| formula | space group | system | functional | remark | result |
|---|---|---|---|---|---|
| amorphous Hf66Zr12Al12La10 oxynitride with 40% N | - | - | ML-r2SCAN+rVV10 | a learned potential made the glass | density ρ 8.35 g/cm^3 |
| MgHg₃Se₄ | I-42m, #121 | at 300 K | ML-DFT-r2SCAN | - | kL (no isotope scattering) 0.46 W/(m·K) |